Estimated by a model fitted to DFT

With estimated r²SCAN+rVV10, we obtain for Cmcm Zr3AlN(001) on I4/mcm Nb5Ge3(211) a work of separation of 3.2 J m-2.
With estimated r²SCAN+rVV10, we obtain for I4/mcm Mo5Si3(100) on Pm-3m TbZn(100) a work of separation of 3.73 J m-2.
Calculations on F-43m AlP(110) on P63/mmc WSe2(0001) with estimated r²SCAN+rVV10 yield a work of separation of 0.24 J m-2.
Calculations on Pnma NiGe(001) on Pm-3m HoHg(100) with estimated r²SCAN+rVV10 yield a work of separation of 3.18 J m-2.
With estimated r²SCAN+rVV10, we obtain for full-Heusler Co$_{2}$FeAl(110) covered by tetragonal Sr$_{2}$Nb$_{5}$O$_{9}$(001) a work of separation of 1.79 J m-2.
With estimated r²SCAN+rVV10, we obtain for cubic GeTe(111) covered by cubic Ni$_{3}$Ge(111) (remark: this method failed a lab check: work of separation) a work of separation of 1.55 J m-2.
Calculations on Fm-3m ZrN(100) on Fm-3m CdO(100) with estimated r²SCAN+rVV10 (remark: this method failed a lab check: work of separation) yield a work of separation of 3.08 J m-2.
Calculations on Fm-3m Pd(111) on Fm-3m RbCl(110) with estimated r²SCAN+rVV10 (remark: this method failed a lab check: work of separation) yield a work of separation of 0.52 J m-2.
Calculations on Cc Cu2GeS3(010) on P-3m1 CaI2(0001) with estimated r²SCAN+rVV10 yield a work of separation of 0.23 J m-2.
With estimated r²SCAN+rVV10, we obtain for Pt(111)/Ta$_{2}$Si(101) (remark: this method has passed no lab check, and failed one on pairs that react) a work of separation of 5.17 J m-2.
With estimated r²SCAN+rVV10, we obtain for Pm-3m YB6(110) on R-3m BaTiF6(01-12) (remark: this method failed a lab check: work of separation) a work of separation of 1.11 J m-2.
Calculations on palmierite-type Ba$_{3}$P$_{2}$O$_{8}$(0001) covered by face-centered cubic Pt(100) with estimated r²SCAN+rVV10 (remark: this method failed a lab check: work of separation) yield a work of separation of 0.53 J m-2.
Calculations on P63/mmc NiAs(10-11) on Pm-3m LuPd(100) with estimated r²SCAN+rVV10 yield a work of separation of 3.65 J m-2.
Calculations on cubic BN(111)B covered by α-Al(111) with estimated r²SCAN+rVV10 (remark: this method failed a lab check: work of separation) yield a work of separation of 3.13 J m-2.
Calculations on cubic Ir(111) covered by tetragonal Mo$_{5}$Si$_{3}$(101) with estimated r²SCAN+rVV10 yield a work of separation of 5.16 J m-2.
Calculations on cubic PbS(100) covered by cubic LaPd$_{3}$(111) with estimated r²SCAN+rVV10 (remark: this method failed a lab check: work of separation) yield a work of separation of 1.42 J m-2.
With estimated r²SCAN+rVV10, we obtain for Ce(111)/NbO(110) (remark: this method has passed no lab check, and failed one on pairs that react) a work of separation of 3.15 J m-2.
Calculations on Pm-3m CuAu3(110) on Pnma MoO3(100) with estimated r²SCAN+rVV10 (remark: this method failed a lab check: work of separation) yield a work of separation of 0.86 J m-2.
Calculations on Tl(0001)/HfC(001) with estimated r²SCAN+rVV10 (remark: this method has passed no lab check, and failed one on pairs that react) yield a work of separation of 1.16 J m-2.
Calculations on rhombohedral La$_{4}$Ti$_{3}$O$_{12}$(0001) covered by cubic LaCd(100) with estimated r²SCAN+rVV10 (remark: this method failed a lab check: work of separation) yield a work of separation of 1.56 J m-2.
Calculations on Cu$_{3}$Au(111)/TaN-terminated Ta$_{2}$N($\bar{1}$2$\bar{1}$1) with estimated r²SCAN+rVV10 (remark: this method has passed no lab check, and failed one on pairs that react) yield a work of separation of 3.21 J m-2.
Calculations on P42/mnm CoGa3(111) on P63/m AcCl3(10-10) with estimated r²SCAN+rVV10 (remark: this method failed a lab check: work of separation) yield a work of separation of 0.4 J m-2.
With estimated r²SCAN+rVV10, we obtain for Fm-3m TaN(100) on P4/mbm Nb3Si2(100) a work of separation of 3.19 J m-2.
With estimated r²SCAN+rVV10, we obtain for Sr(001) on B-ended TaB2(0001) (aluminium diboride structure) (remark: this method has passed no lab check, and failed one on pairs that react) a work of separation of 2.36 J m-2.